ML-HSE predicts that Be₂₁Ca₃Mn₄O₃₂ (Cmmm) has an estimated band-gap energy of 3.53 eV. ML-HSE predicts that CaCuLi₂S₃ (R3m) has an estimated band-gap energy of 0.00 eV. ML-HSE predicts that O₃₂ReZr₁₅ (P-1) has an estimated band-gap energy of 2.80 eV. ML-HSE gives TlSbO4 (C2/c) an estimated band-gap energy of 1.87 eV. ML-HSE predicts that Ge3H7O2N (P3m1) has an estimated band-gap energy of 4.38 eV. ML-HSE06 with spin-orbit coupling predicts that Cu₂RbS₃SeV (Ama2) has an estimated band-gap energy of 2.08 eV. ML-HSE gives TiPtO4 (Imm2) an estimated band-gap energy of 2.05 eV. ML-HSE predicts that Cd₄N₉Np₃Zn₂ (P2₁/m) has an estimated band-gap energy of 1.32 eV.